Read every value below as a machine-learned estimate of what the stated method would give, not as a calculation or measurement. Some random noise has been added.

The estimated r²SCAN result for the bulk-to-interface transfer energy (dopant energy at the best interface site minus that in the semiconductor) of the N_i defect placed at the Pd$_{2}$Ga-on-Si(110) interface (remark: an idealized interface) is about -1.5 eV.
Density functional theory with estimated HSE06 puts the binding energy (neutral pair from neutral constituents, isolated defects minus complex) for a complex of a boron-for-silicon substitution and a boron interstitial in zincblende Si0.5Ge0.5 (an ordered alloy) at about 2.1 eV.
Note that the estimated r²SCAN interface segregation energy (lowest-energy interface site minus semiconductor bulk site) for Sb substituting for Ge at the NbPtSi/Ge(001) interface (remark: an idealized interface) is about -1.33 eV.
For the relaxed separation work of Ag(111) on MoO$_{2}$($\bar{1}$01) (tugarinovite structure) with S at 11.1 atoms per nm² where the two meet (remark: this method has passed no lab check, and failed one on pairs that react), estimated r2SCAN+rVV10 yields 0.8 J/m2.
Question: For Cu(111) bonded to Ti$_{2}$N(111) (anti-rutile structure) with B impurities at 9.3e14 cm⁻² in between (remark: this method has passed no lab check, and failed one on pairs that react), what is the work of adhesion (energy per area to part the interface into relaxed surfaces, leaving the impurity where the energy is lower) in estimated r2SCAN+rVV10? Answer: about 3.8 J/m2.
With the estimated r²SCAN functional, the segregation energy (minimum dopant energy over interface sites minus its energy within the semiconductor) for an interstitial Au atom in the interfacial region of Ir/SiGe(110) (remark: an idealized interface) works out to about -2.13 eV.
If estimated r2SCAN+rVV10 is used for the TiN(001)-on-La-terminated La$_{2}$SiO$_{5}$(010) (X1 oxyorthosilicate structure) interface carrying a sheet density of 8.1e14 F atoms per cm² (remark: this method failed a lab check: a work of adhesion's change between two substrates), the resulting film-substrate work of separation (including relaxation, with the impurity remaining on the surface where it is more stable) is about 1.8 J/m2.
Density functional theory with estimated HSE06 puts the binding energy (positive if they attract) (between neutral defects) for La on Mo's site next to Sb on S's site in 2H-MoS2 (P63/mmc) at about 0.0 eV.
The best-site segregation energy that estimated r²SCAN assigns to the Sn_Si substitutional defect in the interfacial region of a-Y$_{2}$O$_{3}$/SiGe(001) (remark: an idealized interface; a learned potential made the glass) is -0.1 eV.
Question: For a nearest-neighbor Fe_Zn–Bi_S pair in zincblende zinc sulphide (#216), what is the E_bind (positive if bound) for neutral pair from neutral constituents in estimated HSE06? Answer: 3.9 eV.
For reference, the estimated HSE06 complex binding energy (neutral defects, energy cost of separating the pair) for W on Cu's site next to interstitial Ni in Cu2O (Pn-3m) is 2.0 eV.
What does estimated r²SCAN give for the relaxed work of separation (cost per unit area of detaching the film, with the impurity on the more favourable face) of Sn(100) on Si-terminated Ti$_{3}$SiC$_{2}$(0001) (312 MAX structure) with 10.3 atoms of P per square nanometre where the two meet (remark: not checked against measurements)? 0.3 J/m2.
Evaluating the segregation energy for the B-on-Si substitution placed at the a-HfSiO$_{4}$-on-Si(001) interface (remark: an idealized interface; a learned potential made the glass) with estimated r²SCAN gives about 0.02 eV.
Going by estimated r²SCAN, the segregation energy for an interface between Ti$_{2}$Ga$_{3}$ and Ge(111) containing Se occupying one Ge site (remark: an idealized interface) should be -2.5 eV.
The short answer is that the estimated r²SCAN segregation energy per atom (most stable interface position minus a position inside the semiconductor) for Ti at an interstitial site at the interface between Ni$_{3}$Ge and Ge(110) (remark: an idealized interface) is about -2.34 eV.
